{"formula": "orthorhombic PrZnAl", "sg": "Pnma, #62", "xc": "ML-r²SCAN", "resistivity ρ at 300 K [uOhm cm]": 73}
{"formula": "ScCoAsTe", "sg": "P3m1", "xc": "ML-r²SCAN", "resistivity ρ at 300 K [uOhm cm]": 61}
{"formula": "orthorhombic Zr5Al3Cu2Pt2", "sg": "Pmm2, #25", "xc": "ML-r²SCAN", "resistivity ρ at 300 K [uOhm cm]": 68}
{"formula": "hexagonal LaIr5", "sg": "P6/mmm, #191", "xc": "ML-r²SCAN", "resistivity ρ at 300 K [uOhm cm]": 45}
{"formula": "tetragonal Pa2GaGe5", "sg": "P4/mmm, #123", "xc": "ML-GGA-PBEsol", "resistivity ρ at 300 K [uOhm cm]": 17}
{"formula": "La3Hf9ScNi4B3", "sg": "P-6m2", "xc": "ML-GGA-PBEsol", "resistivity ρ at 300 K [uOhm cm]": 112}
{"formula": "hexagonal Hf5Si3O", "sg": "P63/mcm, #193", "xc": "ML-r²SCAN", "resistivity ρ at 300 K [uOhm cm]": 47}
{"formula": "hexagonal Tl7InBi8Pt16", "sg": "P-6m2, #187", "xc": "ML-r²SCAN", "resistivity ρ at 300 K [uOhm cm]": 40}
{"formula": "Ti4VIr3", "sg": "Pmmm", "xc": "ML-r²SCAN", "resistivity ρ at 300 K [uOhm cm]": 21}
{"formula": "hexagonal MgB2", "sg": "P6/mmm, #191", "xc": "ML-GGA-PBEsol", "resistivity ρ at 300 K [uOhm cm]": 6}
{"formula": "orthorhombic V5Cu4", "sg": "Fmmm, #69", "xc": "ML-r²SCAN", "resistivity ρ at 300 K [uOhm cm]": 36}
{"formula": "tetragonal DyRh2Sn2", "sg": "I4/mmm, #139", "xc": "ML-r²SCAN", "resistivity ρ at 300 K [uOhm cm]": 32}
{"formula": "tetragonal Y5Ru2Ga", "sg": "I4/mcm, #140", "xc": "ML-r²SCAN", "resistivity ρ at 300 K [uOhm cm]": 129}
{"formula": "tetragonal CaIr2Sn2", "sg": "P4/nmm, #129", "xc": "ML-r²SCAN", "resistivity ρ at 300 K [uOhm cm]": 49}
{"formula": "Sc5Tl6", "sg": "P6/mmm", "xc": "ML-r²SCAN", "resistivity ρ at 300 K [uOhm cm]": 72}
{"formula": "orthorhombic ZrRuLa", "sg": "Pnma, #62", "xc": "ML-r²SCAN", "resistivity ρ at 300 K [uOhm cm]": 108}